Estimated by a model fitted to DFT

The nearest-neighbour configuration of substitutional Ag on the Ge site and substitutional Ba on the Ge site in rutile GeO2 was studied in ML-predicted HSE06, where its neutral binding energy equals 1.61 eV.
A pair made of interstitial vanadium and beryllium replacing tungsten in tungstenite (WS₂) in P6₃/mmc was studied in surrogate hybrid DFT (HSE06), where its binding energy (positive if they attract) (Be_W(-2) + vanadium_i(+1) → Be_W–vanadium_i(-1)) equals 3.02 eV.
An interstitial Cl atom and substitutional Nb on the Hf site side by side in hafnon, HfSiO4 was studied in ML-estimated HSE06, where its binding energy for Nb_Hf(-1) + Cl_i(-1) → Nb_Hf–Cl_i(-2) equals 0.62 eV.
A complex of Cl substituting for Te and In replacing a Zn atom in zinc-blende ZnTe was studied in ML-HSE06, where its pair binding energy for a Fermi level at mid-gap equals -0.16 eV.
The W interstitial in the 0 charge state in θ-Al2O3 was studied in estimated r2SCAN, where its migration barrier equals 0.91 eV.
Within ML-r2SCAN, Ca_Ti–V_Ti pair in TiC in Fm-3m (rock-salt) is found to have a migration barrier of 5.05 eV.
Cr(Ge) diffusing via V(Ge) in charge state -1 in germanium was studied in estimated r2SCAN, where its hopping barrier for long-range diffusion equals 0.95 eV.
Al on the In site next to the In vacancy in InGaZnO4 in P2/m (an ordered alloy) was studied in estimated HSE06, where its Fermi-level-dependent binding energy at the valence band's top equals 0.84 eV.
A nearest-neighbor pair of a Li interstitial and S in place of one Si atom in 4H-SiC was studied in estimated HSE06, where its binding energy (positive if they attract) (S_Si(0) + Li_i(-1) → S_Si–Li_i(-1)) equals 1.35 eV.
Within ML-estimated HSE06, a single Mo atom replacing Sn with Ti occupying one Sn site as its nearest neighbour in α-SnO (remark: shallow levels aren't counted) is found to have a transition level above valence band (+1/0) of 0.53 eV.
A Be_i interstitial beside Nb in place of one Mo atom in molybdenite (MoS2) in P63/mmc was studied in ML-estimated HSE06, where its charge-neutral pair binding energy equals 1.66 eV.
Within estimated r2SCAN, the vanadium–vacancy pair moving on the nitrogen sublattice in WC-type tantalum nitride in P6̄m2 is found to have a migration barrier of 4.72 eV.
Within estimated HSE06, the In_Ga-C_i pair in beta-Ga2O3 is found to have a binding energy (positive if they attract) (Fermi level at the host's own trapped hole's level) of -0.04 eV.
Within surrogate r2SCAN, zinc hopping via vacancies in ZrO2 in P21/c (monoclinic, on Zr's site, paired with a vacancy of Zr, charge -6) is found to have a rate-limiting migration barrier of 2.07 eV.
Within ML-HSE06, B on Si's site next to K on Si's site in α-quartz SiO2 in P3221 is found to have a defect-pair binding energy for B_Si(0) + K_Si(0) → B_Si–K_Si(0) of 2.71 eV.
Within surrogate HSE06, Br on C's site next to Ti on C's site in diamond (C) is found to have a binding energy with pair and constituents neutral of 1.88 eV.